## Mg contact to GaN(0001)
ML-r²SCAN results
interface energy: -0.5 J/m²

## Ti2N contact to Si(111), with interfacial Er
ML-r²SCAN results
interface energy: 0.5 J/m²

## Ta2C contact to GaAs(110)
ML-r²SCAN results
interface energy: 1.3 J/m²

## ReB2 contact to ZnO(10-10)
ML-r²SCAN results
interface energy: 2.2 J/m²

## Pd3Sn contact to O-terminated diamond(111)
ML-r²SCAN results
interface energy: -1.0 J/m²

## Sm contact to CdZnTe2(110)
ML-r²SCAN results
interface energy: -2.3 J/m²

## Pd2B contact to AlGaSb2(001)
ML-r²SCAN results
interface energy: 0.1 J/m²

## ScPd contact to AlGaAs2(001)
ML-r²SCAN results
interface energy: 0.1 J/m²